Estimates from a network trained on simulations for real and hypothetical materials

formula	symmetry	functional	remark	predicted band gap E_g [eV]
CsNaTlAgCl4	I222	ML-HSE06	-	3.98
AgZn2InSe4	I-42m	ML-HSE06	-	1.53
Zn2SiTe4	I-4	ML-G0W0 with spin-orbit coupling	-	1.74
Mn2TiSe4	C2/m	ML-HSE06	-	0.22
MgPdBe4N4	R3m	ML-HSE06	-	0.76
BaSc2Te4	P2/m	ML-DD-r2SCANH with spin-orbit coupling	-	1.08
Cs4ZnTe5	P-6	ML-HSE06	-	1.56
Tl2UF6	Immm	ML-HSE06	-	3.38
AlZn3Fe6Sn4	Immm	ML-HSE06	-	0.00
Cd3S4	C2/c	ML-HSE06	-	1.87
YScFe2O6	P422	ML-HSE06	-	3.58
Ho2TePdSeS	P-3m1	ML-HSE06	4f levels left out	0.73
LiGe2NbO6	P2_1/c	ML-HSE06	-	3.44
FrLaS2	R-3m	ML-HSE06	-	3.29
Ag3SbTe4	I-42m	ML-HSE06	-	0.06
MgBe7S8	I4/m	ML-HSE06	-	3.98